Approximate values from a learned model for possibly hypothetical materials:

Q: What does ML-DFT (r2SCAN) give for the (11-20) surface plane of YPd2In in P6_3/mmc?
A: The work function φ is 3.93 eV.

Task: estimate the ML-DFT (r2SCAN) result for the (01-18) surface plane of ThLa2Fe9 in R-3m.
Answer: work function φ 3.21 eV